crystal  symmetry  method  remark  estimated energy gap [eV]
ScRuH8  I41/acd  ML-hybrid DFT (HSE06)  -  1.89
C12H6N4  C2/c  ML-hybrid DFT (HSE06)  -  3.64
CsLuCdTe3 (cesium lutetium cadmium telluride)  Cmcm  ML-G0W0 with spin-orbit coupling  -  2.62
Ba3La2Tm4Zn3O15  P21  ML-hybrid DFT (HSE06)  4f levels left out  4.76
TiRu2O6  P-421m  ML-hybrid DFT (HSE06)  -  1.17
In2O16P4Ra3  P21/c  ML-hybrid DFT (HSE06)  -  5.66
Ba5OSe4  R-3m  ML-DD-r2SCANH with spin-orbit coupling  -  3.40
potassium difluorophosphate  Pnma  ML-DD-r2SCANH with spin-orbit coupling  -  10.79
Ca4Cd4P4I3Cl  P-3m1  ML-hybrid DFT (HSE06)  -  2.23
Ba24AuMo7Ca48 intermetallic  P-1  ML-hybrid DFT (HSE06)  -  0.00
HgN2O6  Ccce  ML-hybrid DFT (HSE06)  -  3.76
CsCdZrF7 (cesium cadmium zirconium fluoride)  Cmcm  ML-hybrid DFT (HSE06)  -  7.47
B6Ba4Be2Br2INaO18Zr2  P42nm  ML-DD-r2SCANH with spin-orbit coupling  -  6.50
BAsO4  P21/c  ML-hybrid DFT (HSE06)  -  6.29
Sn2Bi2O7  Fd-3m  ML-hybrid DFT (HSE06)  -  3.81
K3LiRb4S12Si4  P-1  ML-hybrid DFT (HSE06)  -  4.26
Li3Bi2PuTe6 (lithium bismuth plutonium telluride)  C2/m  ML-hybrid DFT (HSE06)  -  1.76
Co2Ni4Mo2Pd11Pt3  P4/mmm  ML-hybrid DFT (HSE06)  -  0.00
Rb2NiF4 (rubidium nickel fluoride)  Cmce  ML-hybrid DFT (HSE06)  -  6.20
GeI2Lu2  R-3m  ML-hybrid DFT (HSE06)  -  0.49
MgCaO2 (magnesium calcium oxide)  I41/amd  an ML model of an optimally tuned hybrid with spin-orbit coupling  -  7.11
Fe2Cu4Ni15  P4/mmm  ML-hybrid DFT (HSE06)  -  0.00
Zn3In2S6 (zinc indium sulfide)  P3m1  ML-hybrid DFT (HSE06)  -  0.82
bismuth oxide iodide  P3m1  ML-hybrid DFT (HSE06)  -  2.23